compound & space group & case & functional & result \\
\hline
OsPtSi & No. 216 & - & ML-r2SCAN & reflectance (450 nm) 54.8 % \\
Y$_{3}$Pt$_{4}$Au$_{2}$ & No. 12 & - & ML-r2SCAN & absorption of a small sphere in water (700 to 1350 nm) 6.17 μm²/μm³ \\
Mg$_{6}$AuZn$_{2}$ & No. 164 & - & ML-r2SCAN & plasmonic quality −ε1/ε2 at 633 nm 1.77 \\
Li$_{6}$Y$_{5}$Hf$_{6}$Ti$_{4}$Au$_{9}$ & No. 123 & - & ML-r2SCAN & elastic constant (C66) 49.1 GPa \\
YPdPtAl & No. 186 & neutral vacancy on the Pt sublattice, Pt-rich limit & ML-r2SCAN & change of net moment 0.00 μB \\
SmHgIr & No. 194 & - & ML-r2SCAN & interband ε2 (2 eV) 23.2 \\
BaCaTi$_{2}$N$_{4}$ & No. 99 & - & ML-r2SCAN & total infrared intensity 15252 km/mol \\
Rh$_{2}$Cd$_{3}$ & No. 213 & - & ML-r2SCAN+rVV10 & magnetic moment 0.000 μB per atom \\
LaAgAl$_{2}$ & No. 123 & - & ML-r2SCAN & Poisson ratio 0.268 \\
Nb$_{3}$S$_{4}$ & No. 176 & - & ML-LDA & density 5.39 g/cm³ \\
FeS & No. 84 & - & ML-r2SCAN & mean longitudinal polar phonon 39.7 meV \\
K2CuPtO4 & P2/m & - & ML-r2SCAN shifted to the HSE06 gap & onset of direct absorption at 10 per μm 3.28 eV \\
As$_{2}$Te$_{3}$ & No. 12 & - & ML-r2SCAN+rVV10 & Debye temperature of the mean phonon frequency 207 K \\
Ag2MgTlTe4 & I-42m & - & ML-r2SCAN+rVV10 & bulk over shear modulus 5.47 \\
RaGeOSe$_{2}$ & No. 19 & - & ML-r2SCAN & electron mass (along c) 0.38 m_e \\
Sr$_{2}$La$_{3}$Th$_{5}$Si$_{10}$ & No. 123 & - & ML-r2SCAN & magnetic moment 0.000 μB per atom \\
Cu$_{3}$RhF$_{8}$ & No. 21 & - & ML-r2SCAN & density 4.68 g/cm³ \\
CaAg$_{5}$Sn$_{6}$ & No. 12 & - & ML-r2SCAN & interband ε2 (1 eV) 59 \\
La$_{2}$TbMg$_{3}$Ga$_{2}$Sn$_{5}$ & No. 2 & - & ML-r2SCAN & lowest plasmon 12.8 eV \\
ZnB₃S₄(SH)₃ & P2₁/c, no. 14 & - & ML-r2SCAN + SOC & conduction spin splitting coefficient α 0.0000 eV Å \\
tetragonal CuAlS$_{2}$(110)/zinc-blende ZnTe(110) heterostructure & - & - & ML-r2SCAN+rVV10 with HSE06 band edges & conduction offset (film less substrate) 0.48 eV \\
Sc2PtZnGe2 & P3m1 & - & ML-r2SCAN & least unscreened plasma energy over polarisations 1.41 eV \\
Y$_{2}$HfSiN$_{2}$ & No. 194 & - & ML-r2SCAN & cohesive energy 6.23 eV/atom \\
FrSnCl3 & P312 & - & ML-r2SCAN+rVV10 & vibrational free energy (298 K) -74 meV/atom \\